Throughout this document, values are a machine-learned model's estimates of what the named functional would produce, not calculations or measurements. Some random noise has been added.

For a vacancy whose nearest neighbours include one N and three Ga in α-Ge, ML-predicted DFT-HSE06 gives the full dissociation energy (cost of separating the cluster into a vacancy and individual dopants, all neutral) as 3.0 eV.
Modelling the Au(111)/TiN(001) interface after the addition of an amount of chlorine equivalent to 0.83 ML (remark: not checked against measurements) with ML-predicted DFT-r2SCAN, one finds that the film-substrate work of separation (including relaxation, with the impurity remaining on the surface where it is more stable) is 0.0 J m⁻².
The ML-predicted DFT-HSE06 binding energy (positive if they attract) (between neutral defects) for the Li_Si–Li_Si center in elemental silicon (Si) is about 2.1 eV.
The ML-predicted DFT-HSE06 number for the E$_{b}$ for neutral defects (> 0 is attractive) of Mn on Si's site next to Zr on Si's site in zinc-blende SiGe (F-43m, an ordered alloy) is about 0.3 eV.
The ML-predicted DFT-HSE06 value of the E_bind for neutral pair from neutral constituents (energy released on pairing) for the Ta-Zn pair (Ta_Ga–Znᵢ) in indium gallium zinc oxide (P2/m, monoclinic, an ordered alloy) is about -0.4 eV.
Applied to a film of Sb(0001) on Sc2O3(110) with titanium at a dose of 1.0e15 cm^-2 at the interface (remark: this method failed a lab check: a work of adhesion's change between two substrates), ML-predicted r²SCAN+rVV10 gives the work of separation (relaxed separated slabs minus the joined interface, per unit area, with the impurity on its preferred side) as about 0.6 J m⁻².
The table lists the ML-predicted DFT-r2SCAN segregation energy (best interface site versus semiconductor bulk, negative values favour pile-up) for interstitial silver where Hf2Au meets Si(110) (remark: an idealized interface) as -2.44 eV.
The ML-predicted r²SCAN+rVV10 functional places the interfacial work of separation for Cu(111) bonded to Sr-terminated SrZrO3(101) with 13.4 atoms/nm² of magnesium in between (remark: this method failed a lab check: a work of adhesion's change between two substrates) at 1.1 J m⁻².
Evaluating the relaxed work of adhesion for In(101) in contact with Si2N2O(010) across an interface containing titanium at an areal density of 10.5 nm^-2 (remark: this method failed its lab check) with ML-predicted r²SCAN+rVV10 gives 2.3 J m⁻².
Here the total neutral-cluster binding energy for a vacant site bordered by one N and one B in substitutional positions in Si is given by ML-predicted DFT-HSE06 as 3.2 eV.
The short answer is that the ML-predicted DFT-r2SCAN interface segregation energy (referenced to the dopant inside the semiconductor, negative if the best interface site attracts it) for an interface between Ga (α-gallium) and Si(110) containing the Sb_Si substitutional defect (remark: an idealized interface) is -1.1 eV.
The predicted film-substrate work of separation (including relaxation, with the impurity remaining on the surface where it is more stable) for Cu(111) on Ta-terminated tungsten carbide-type TaN(0001) with carbon impurities at 1.3e15 cm⁻² trapped beneath the film (remark: this method has passed no lab check, and failed one on pairs that react), using ML-predicted r²SCAN+rVV10, is 2.86 J m⁻².
At the ML-predicted DFT-r2SCAN level, the interface segregation energy for zinc at an interstitial site at the junction of Pt2Ge and Ge(001) (remark: an idealized interface) is -2.67 eV.
In the ML-predicted DFT-r2SCAN description of a substitutional beryllium atom at the interface of Nb3Ge (A15) on Ge(110) (remark: an idealized interface), the interfacial segregation energy is about -1.1 eV.
We consider chromium at an interstitial site attached to a dopant-vacancy complex of composition S2V in diamond-cubic Ge (Fd-3m), for which the ML-predicted DFT-HSE06 attachment energy (one extra neutral interstitial joining a neutral cluster, positive if bound) is about 3.09 eV.
